All results below come from a machine-learned surrogate that estimates what the named method would give; none is a calculation or measurement. Some random noise has been added.

For the S_i defect bound to the dopant-decorated vacancy B4V in germanium (remark: all defects neutral), the ML-estimated HSE06 interstitial-to-cluster binding energy is about 4.8 eV.
In ML-estimated r2SCAN, the energy of segregation (dopant at the optimal interface site minus dopant in the semiconductor) associated with the H interstitial at the boundary between Si(111) and a film of Cr (bcc) (remark: an idealized interface) is -0.8 eV.
ML-estimated r2SCAN | the In_Ge substitutional defect sitting between the Pt2Ge film and the Ge(111) surface (remark: an idealized interface) | segregation energy (minimum dopant energy over interface sites minus its energy within the semiconductor) | about -1.28 eV
Method: ML-estimated r2SCAN; property: segregation energy; structure: an interface between MoSi2 and Ge(110) containing the F interstitial (remark: an idealized interface); value: -1.3 eV.
Estimated binding energy (separated minus paired, all defects neutral) for the nearest-neighbour pair of an extra Mo atom between lattice sites and an interstitial Pt atom in ZnTe (ML-estimated HSE06): about 1.0 eV.
Question: For the first-neighbour pair formed by one Sb atom in place of a host O atom and Ga occupying one Ge site in quartz-type GeO2 (remark: all defects neutral), what is the pairwise binding energy in ML-estimated HSE06? Answer: about 2.4 eV.
Estimated pair binding energy for the first-neighbour pair formed by a single Cd atom replacing Si and H on the Si sublattice in SiGe (F-43m) (remark: all defects neutral) (ML-estimated HSE06): about 1.0 eV.
